Estimated by a model fitted to DFT

film of LuMg(110) on BaSiF6(11-20) by ML-r2SCAN+rVV10 (remark: this method failed a lab check: work of separation) -> interfacial work of separation 0.71 J/m²
film of YSi(111) on BaO(100) by ML-r2SCAN+rVV10 (remark: this method failed a lab check: work of separation) -> interfacial work of separation 0.85 J/m²
film of NiGe(001) on Ni3Si(100) by ML-r2SCAN+rVV10 -> interfacial work of separation 3.92 J/m²
film of HfSiS(001) on V(111) by ML-r2SCAN+rVV10 -> interfacial work of separation 2.36 J/m²